Learned estimates of DFT results for real and hypothetical materials

ML-HSE06 gives substitutional In on the Cd site (InCd) in orthorhombic CdZn4Se4S (space group #44) (remark: further charges may be stable) a (0/1+) level relative to the valence band maximum of 2.28 eV.
ML-HSE06 gives substitutional Zr on the Nd site (ZrNd) in monoclinic RbNdTe2 (space group #9) (remark: further charges may be stable; 4f levels left out) a (0/1+) level relative to the valence band maximum of 1.36 eV.
ML-HSE06 predicts that substitutional As on the S site (AsS) in monoclinic Ge2S7 (space group #14) (remark: further charges may be stable) has a (0/1+) level relative to the valence band maximum of 0.79 eV.
ML-r²SCAN with HSE06 band edges gives substitutional Co on the Sn site (CoSn) in orthorhombic Ba2Sn (space group #62) (remark: further charges may be stable) a (0/1+) level relative to the valence band maximum of 0.12 eV.